Formula, Method, Remark, Interfacial work of separation [J/m^2]
cubic Rb₂S (110) on rhombohedral LiCoO₂ (0001), ML-r2SCAN+rVV10, this method failed a lab check, 0.82